orthorhombic CsSrBTe<sub>3</sub> (Imm2) by ML-DFT (r2SCAN) => m<sub>h</sub>* 0.74 m0
RbK2LiH4 (Cmcm) by ML-DFT (r2SCAN) => m<sub>h</sub>* 3.5 m0
cubic Li<sub>2</sub>CdCl<sub>4</sub> (Fd-3m) by ML-r²SCAN+rVV10 => m<sub>h</sub>* 2.14 m0
rhombohedral BaSrCr<sub>2</sub>O<sub>8</sub> (R-3) by ML-DFT (r2SCAN) => m<sub>h</sub>* 6.0 m0